However they are worded, all statements below give machine-learned estimates of the named method's results, not calculations or measurements. Some random noise has been added.

Within ML-DFT (r2SCAN), the relaxed film-substrate work of separation for the Ni (111)-on-Hf-terminated SrHfO₃ (101) interface carrying chlorine at an areal density of 13.6 nm^-2 (remark: not checked against measurements) comes to about 0.7 J/m2.
For sodium at an interstitial site at the interface that Si (100) forms with a-Si₀.₉Ge₀.₁O₂ (remark: an idealized interface; a learned potential made the glass), the dopant segregation energy (positive if the dopant prefers the semiconductor interior to every interface site) expected from ML-DFT (r2SCAN) is about -4.16 eV.
Property: relaxed separation work (lower of the values for leaving the impurity on the film or on the substrate); system: an overlayer of Ir (001) on ZnO (101̄0) with hydrogen at 4.0 atoms per nm² at the buried interface (remark: this method failed a lab check: a work of adhesion's change between two substrates); ML-r2SCAN+rVV10 value: about 1.93 J/m2.
The entry for a complex of one vacancy and two In and two Be on adjoining lattice sites in Si (elemental silicon) records the ML-hybrid DFT (HSE06) total binding energy (neutral cluster relative to all its separate neutral parts, positive if bound) as about 6.2 eV.
The short answer is that the ML-hybrid DFT (HSE06) complex binding energy (neutral defects, positive means attraction) for B on the Ge site complexed with Br on the Si site (BGe–BrSi) in zinc-blende Si$_{0.5}$Ge$_{0.5}$ (an ordered alloy) is 1.5 eV.
Q: What is the ML-DFT (r2SCAN) relaxed separation energy per unit area for an overlayer of Ru (0001) on α-cristobalite-type SiO₂ (101) with 7.3 carbon atoms per square nanometre at the buried interface (remark: not checked against measurements)? A: 0.2 J/m2.
Question: For Y on Ge's site next to interstitial Ru in diamond-cubic Ge (Fd-3m), what is the binding energy (positive if they attract) (between neutral defects) in ML-hybrid DFT (HSE06)? Answer: 2.4 eV.
